Estimates for ideal, clean interfaces

[ML-r2SCAN+rVV10] C2/m CuAl(001) on Fm-3m K2PdCl6(111) (remark: this method failed a lab check: work of separation): work of separation (WoS) = 1.3 J/m²